Output of a DFT surrogate for known or invented materials.

Calculations on Na2GaH5 (Cm) with ML-HSE yield an electronic permittivity of 2.88.
Calculations on calcium bismuth tantalate (Cmc21) with ML-r²SCAN yield an electronic permittivity by r2SCAN of 5.06.
Calculations on Nb4Pt5Ge5 (I-4) with ML-HSE yield an electronic permittivity of 17.6.
With ML-HSE, we obtain for Rb2CaSnO4 (I-4) an electronic permittivity of 2.78.
With ML-HSE, we obtain for AgAl2(OH)6Cl (P63/mcm) an electronic permittivity of 2.61.
With ML-HSE, we obtain for CaTm2O4 (Pnma) an electronic permittivity of 3.70.
With ML-HSE, we obtain for BaCa2CrO5 (I4/mcm) an electronic permittivity of 3.84.
With ML-HSE06, on the structure from r2SCANh, we obtain for NbSN (Pm) an electronic permittivity in HSE06 of 10.7.
Calculations on Ga20Te6Se9S5 (P42cm) with ML-r²SCAN yield an electronic permittivity of 7.21.
Calculations on C18H10Pb2CuO14 (P-1) with ML-r2SCAN+rVV10 and HSE06 yield an electronic permittivity of 3.16.
Calculations on Na2Zn(NO4)F (Pnma) with ML-HSE yield an electronic permittivity of 2.28.
With ML-HSE, we obtain for RbCoPO4 (P-1) an electronic permittivity of 2.49.
Calculations on AlTiSbO6 (P42nm) with ML-r²SCAN yield an electronic permittivity by r2SCAN of 4.62.
With ML-r²SCAN, we obtain for BeHgSe2 (Pmn21) an electronic permittivity of 8.1.
With ML-r2SCAN and r2SCAN+rVV10, we obtain for Ag2BeSnTeS3 (Cm) an electronic permittivity of 7.88.
Calculations on Rb2BeSnS4 (I-4) with ML-r²SCAN yield an electronic permittivity by r2SCAN of 4.22.
Calculations on In3GaSe4S2 (P-1) with ML-r²SCAN yield an electronic permittivity by r2SCAN of 6.73.
Calculations on cesium metaniobate (Cmme) with ML-r²SCAN yield an electronic permittivity of 3.23.
Calculations on FrMnVF7 (C2/m) with ML-HSE yield an electronic permittivity of 2.34.
With ML-r²SCAN, we obtain for yttrium digermanate (P21/c) an electronic permittivity by r2SCAN of 3.32.
Calculations on Al10Ga5AgH2O24 (P21) with ML-r2SCANh yield an electronic permittivity of 3.16.
Calculations on Hf2ON2 (C2) with ML-r²SCAN yield an electronic permittivity of 6.42.
With ML-r²SCAN, we obtain for RhNbO4 (P21) an electronic permittivity of 9.4.
With ML-HSEsol, we obtain for B3P4H3 (Cmc21) an electronic permittivity of 6.17.